Output of a DFT surrogate for possibly hypothetical materials (not simulated directly):

With ML-DFT (r2SCAN), we obtain for C₂Cl₄ in Pbca an electronic band gap at the r2SCAN level without SOC of 4.08 eV.

With ML-DFT (r2SCAN), we obtain for Pt(NO₃)₂ (platinum(II) nitrate) in P2₁/c an electronic band gap at the r2SCAN level without SOC of 2.20 eV.

Calculations on Rb₂KCd₂Cl₇ in I4/mmm with ML-DFT (r2SCAN) yield an electronic band gap at the r2SCAN level without SOC of 3.27 eV.

Calculations on FrAlP₂S₇ in C2 with ML-DFT (r2SCAN) yield an electronic band gap at the r2SCAN level without SOC of 2.76 eV.

With ML-DFT (r2SCAN), we obtain for RbKGeS₃ in P1̄ an electronic band gap at the r2SCAN level without SOC of 2.76 eV.

Calculations on Rb₂Pb(CO₃)₂ in R3̄m with ML-DFT (r2SCAN) yield an electronic band gap at the r2SCAN level without SOC of 3.92 eV.

With ML-DFT (r2SCAN), we obtain for Ba3MgPb2O6 in P-3m1 an electronic band gap at the r2SCAN level without SOC of 2.43 eV.

Calculations on Cs2RbAcBr6 in C2/m with ML-DFT (r2SCAN) yield an electronic band gap at the r2SCAN level without SOC of 5.07 eV.

Calculations on K₅SbO in Immm with ML-DFT (r2SCAN) yield an electronic band gap at the r2SCAN level without SOC of 0.97 eV.

Calculations on InGa6Al5O18 in P3 with ML-DFT (r2SCAN) yield an electronic band gap at the r2SCAN level without SOC of 4.02 eV.

With ML-DFT (r2SCAN), we obtain for SrGeCl₄ in P1 an electronic band gap at the r2SCAN level without SOC of 3.69 eV.